Estimates for ideal, clean interfaces

Fm-3m HgPo(110) on Fm-3m GeTe(100) was studied in surrogate r2SCAN+rVV10 (remark: this method failed a lab check: work of separation), where its work of separation equals 0.77 J/m².
the interface between Sn(100) and W₅Si₃(101) was studied in surrogate r2SCAN+rVV10 (remark: this method has passed no lab check, and failed one on pairs that react), where its work of separation equals 2.12 J/m².
orthorhombic WP₂(010) on a TiO₂(110) [P4₂/mnm] substrate was studied in surrogate r2SCAN+rVV10 (remark: this method failed a lab check: work of separation), where its work of separation equals 0.52 J/m².
Fm-3m TaN(100) on I-42d AgAlSe2(101) was studied in surrogate r2SCAN+rVV10 (remark: this method failed a lab check: work of separation), where its work of separation equals 1.11 J/m².
Within surrogate r2SCAN+rVV10, cubic Ge(100) on a monoclinic As₂S₃(010) substrate is found to have a work of separation of 0.56 J/m².
Within surrogate r2SCAN+rVV10, rhombohedral Sb(0001) on a cubic Pd₃Sn(111) substrate is found to have a work of separation of 1.29 J/m².
tetragonal Nb₄O₅(100) on a monoclinic PrCuS₂(001) substrate was studied in surrogate r2SCAN+rVV10 (remark: this method failed a lab check: work of separation), where its work of separation equals 2.08 J/m².
orthorhombic NiGe(001) on a cubic HoMg(100) substrate was studied in surrogate r2SCAN+rVV10, where its work of separation equals 2.98 J/m².
Within surrogate r2SCAN+rVV10, tetragonal Mo₅Si₃(110) on a cubic Ni₃Si(110) substrate is found to have a work of separation of 5.18 J/m².
Within surrogate r2SCAN+rVV10, tetragonal WSi₂(110) on a tetragonal CaZnF₄(001) substrate (remark: this method failed a lab check: work of separation) is found to have a work of separation of 0.84 J/m².
Within surrogate r2SCAN+rVV10, hexagonal TiB₂(0001) on a rhombohedral ZnTiO₃(0001) substrate (remark: this method failed a lab check: work of separation) is found to have a work of separation of 3.24 J/m².
Within surrogate r2SCAN+rVV10, hexagonal Lu(101̄0) on an orthorhombic Ag₂BaSnSe₄(010) substrate (remark: this method failed a lab check: work of separation) is found to have a work of separation of 2.32 J/m².
Within surrogate r2SCAN+rVV10, Pnma Ni2Si(001) on Pm-3m SrTl(111) is found to have a work of separation of 2.29 J/m².
cubic Ti₃AlN(110) on a hexagonal Tb(101̄0) substrate was studied in surrogate r2SCAN+rVV10, where its work of separation equals 3.08 J/m².
Within surrogate r2SCAN+rVV10, cubic TbZn(111) on a cubic Cu(100) substrate is found to have a work of separation of 2.73 J/m².
Within surrogate r2SCAN+rVV10, the interface between Ce(111) and MgO(001) (remark: this method failed a lab check: a work of adhesion's change between two substrates) is found to have a work of separation of 0.95 J/m².
Within surrogate r2SCAN+rVV10, I4/mmm Pa(101) on I41/amd LuPO4(110) (remark: this method failed a lab check: work of separation) is found to have a work of separation of 1.52 J/m².
orthorhombic ZrSi(001) on a cubic CdS(110) substrate was studied in surrogate r2SCAN+rVV10 (remark: this method failed a lab check: work of separation), where its work of separation equals 1.39 J/m².
Within surrogate r2SCAN+rVV10, P-3m1 HfTe2(0001) on Fd-3m LuIr2(111) is found to have a work of separation of 1.4 J/m².
Pm-3m VRh3(110) on Pnma LaFeO3(100) was studied in surrogate r2SCAN+rVV10 (remark: this method failed a lab check: work of separation), where its work of separation equals 2.78 J/m².
cubic HfRu(110) on a cubic Mo(110) substrate was studied in surrogate r2SCAN+rVV10, where its work of separation equals 5.69 J/m².
Within surrogate r2SCAN+rVV10, R-3c Ni3C(01-12) on C2/m Nb2Se(100) is found to have a work of separation of 2.89 J/m².
cubic ThGe(100) on a hexagonal CdSe(101̄0) substrate was studied in surrogate r2SCAN+rVV10 (remark: this method failed a lab check: work of separation), where its work of separation equals 0.93 J/m².
cubic YB₆(111) on a hexagonal Zr(0001) substrate was studied in surrogate r2SCAN+rVV10, where its work of separation equals 3.37 J/m².
tetragonal Mo₂N(101) on a cubic Xe(110) substrate was studied in surrogate r2SCAN+rVV10 (remark: this method failed a lab check: work of separation), where its work of separation equals 0.33 J/m².
cubic K₂PtCl₆(110) on a rhombohedral MgAl₂Se₄(0001) substrate was studied in surrogate r2SCAN+rVV10, where its work of separation equals 0.15 J/m².
Fm-3m VN(100) on Fm-3m Co(110) was studied in surrogate r2SCAN+rVV10, where its work of separation equals 3.08 J/m².
cubic TmNiSb(110) on a cubic YNiSb(100) substrate was studied in surrogate r2SCAN+rVV10, where its work of separation equals 2.13 J/m².
Within surrogate r2SCAN+rVV10, cubic Mo(110) on a hexagonal ScB₂(0001) substrate is found to have a work of separation of 6.09 J/m².
cubic Nb(110) on a W(110) [Im3̄m] substrate was studied in surrogate r2SCAN+rVV10, where its work of separation equals 5.53 J/m².
rhombohedral Ni₃S₂(101̄1) on a tetragonal ZnF₂(101) substrate was studied in surrogate r2SCAN+rVV10 (remark: this method failed a lab check: work of separation), where its work of separation equals 0.47 J/m².
Within surrogate r2SCAN+rVV10, cubic NiO(100) on a rhombohedral CuGaO₂(011̄2) substrate is found to have a work of separation of 1.85 J/m².